# Surrogate-model predictions for known or invented materials (not simulated directly)

Compound; Functional; Remark; Result
amorphous Nb0.6P0.4O2.5 on GaN; ML-r²SCAN with hybrid band edges; "a learned potential made the glass; this method failed a lab check"; conduction-band offset (Nb₀.₆P₀.₄O₂.₅ minus GaN) 1.25 eV
a-Ge₀.₉Sm₀.₁O₁.₉₅/GaN stack; ML-r²SCAN with hybrid band edges; "a learned potential made the glass; this method failed a lab check; 4f levels left out"; conduction-band offset (Ge₀.₉Sm₀.₁O₁.₉₅ minus GaN) 1.01 eV